Ni2(O3)(WO4) [Pmn21, No. 31] | ML-r2SCAN+U (remark: without LO-TO splitting) | highest zone-center phonon: 1001 cm⁻¹
PrLa3S6 [C2, No. 5] | ML-r2SCAN (remark: without LO-TO splitting) | highest zone-center phonon: 296 cm⁻¹
Si3H8C4N10O8 [Cc, No. 9] | ML-r2SCAN (remark: without LO-TO splitting) | highest zone-center phonon: 3605 cm⁻¹
Ga4TiO8 [C2/m] | ML-r2SCAN (remark: without LO-TO splitting) | highest zone-center phonon: 800 cm⁻¹
Ca2ScSbO6 [P21/c] | ML-r2SCAN (remark: without LO-TO splitting) | highest zone-center phonon: 751 cm⁻¹
Ta2O5 [C2/c] | ML-r2SCAN (remark: without LO-TO splitting) | highest zone-center phonon: 950 cm⁻¹
BiAlS3 [Pnma, No. 62] | ML-r2SCAN (remark: without LO-TO splitting) | highest zone-center phonon: 410 cm⁻¹
Sc4V2O9 [P-3c1, No. 165] | ML-r2SCAN+U (remark: without LO-TO splitting) | highest zone-center phonon: 695 cm⁻¹
Ga4GeS7 [Pmn21] | ML-r2SCAN (remark: without LO-TO splitting) | highest zone-center phonon: 415 cm⁻¹
Cs3FeF6 [Pna21, No. 33] | ML-r2SCAN+U (remark: without LO-TO splitting) | highest zone-center phonon: 527 cm⁻¹
RbMoO2F3 [R3m] | ML-r2SCAN (remark: without LO-TO splitting) | highest zone-center phonon: 970 cm⁻¹
Sr6HfO8 [Fm-3m] | ML-r2SCAN0 (remark: without LO-TO splitting) | highest zone-center phonon: 581 cm⁻¹